According to ML-r²SCAN, MgSc₃GaO₇ [P3̄] has a modulus of rigidity of 86 GPa. At the ML-r2SCAN+rVV10 level, Rb₂KInSb₂ [Ibam] shows a modulus of rigidity of 8.1 GPa.